crystal	space group	method	n_max − n_min
SGa4Se5	P-3m1	ML-HSE06+D3, of the electrons alone, at long wavelengths	0.134
KAl2TlSe2S2	P-1	ML-r²SCAN and r²SCAN+rVV10	0.207
MnGeF4	P-1	ML-r²SCAN+U and HSE06	0.068
Ba3IrC3O3	P6_3/m	ML-HSE06	0.457
palladium diselenide (PdSe2)	P-3m1	ML-r²SCAN and r²SCAN+rVV10	0.817
RaPdI4O12	P1	ML-HSE06	0.143
sodium cobalt oxide (NaCoO2)	P4/nmm	ML-HSE06	0.302
PdCrF5	C2/c	ML-HSE06	0.309
yttrium titanium oxysulfide (Y2Ti2O5S2)	I4/mmm	ML-r2SCAN	0.037
CuFeCr4Li4Te10	F-43m	ML-HSE06	0.023
Ca2PO4Br	Pbcm	ML-HSE06	0.026
diniobium pentoxide (Nb2O5)	Pmmn	ML-r²SCANh, of the electrons alone, at long wavelengths	0.281
Be3O2F2	P2_1/c	ML-r²SCAN and HSE06	0.030
NH4HCO2	I41	ML-r2SCAN	0.093
TlGd2CuS4	Cmcm	ML-HSE06	0.099
Na2YbMoO8P	Ibca	ML-HSE06	0.042
Ba4KSb3O	I4/mcm	ML-HSE06	0.048
half-Heusler BiNiTm	-	ML-HSE06	0.000
In3Li3Cs4P2O8	P1	ML-HSE06	0.141
C4H4O2	P-1	ML-r²SCAN+rVV10 and HSE06	0.278
V2Sr3O7	I4/mmm	ML-r2SCAN	0.073
caesium tungstate (Cs2WO4)	Pnma	ML-HSE06	0.012
Mg2SrP2	P-3m1	ML-r²SCAN and r²SCAN+rVV10	0.048
strontium nitride bromide (Sr2NBr)	R-3m	ML-HSE06	0.038
AgCu10HfP3S15	Cmcm	ML-r2SCAN	0.073
PbMg2SiP4	I-4	ML-r2SCAN	0.092
Ga2GeO6H2	C2/c	ML-r2SCAN	0.029
SnCdRb2S4	I-4	ML-r²SCAN and r²SCAN+rVV10	0.119
SnTl4YI9	C2	ML-HSE06	0.071
CrMgTeO6	Pmmm	ML-HSE06	0.309
TiCu4Te4	P-43m	ML-HSE06	0.000
CoMnRb2K2F8	I4/mmm	ML-r²SCAN+U and HSE06	0.005